Ra2GeTe2S2 (P21/m); ML-HSE06 with spin-orbit coupling where it matters, over all directions; electron effective mass m* 0.5 mₑ
ScSe<sub>2</sub>F (R3, #146); ML-r2SCAN+rVV10; electron effective mass m* 0.7 mₑ